Machine-learning estimates, not calculations

- GaP, W atom at an interstitial site [+1], zinc-blende: ML-estimated HSE06 rate-limiting migration barrier 1.17 eV
- YF3 (Pnma), Au migration by the interstitial mechanism, orthorhombic, charge -1: ML-estimated r2SCAN activation energy for migration 0.92 eV
- CaF2 (Fm-3m), interstitial Br diffusion, fluorite-type, charge -1: ML-estimated HSE06 activation energy for migration 0.84 eV
- fcc Ir, Zn_Ir-V_Ir pair: ML-estimated r2SCAN migration enthalpy 2.37 eV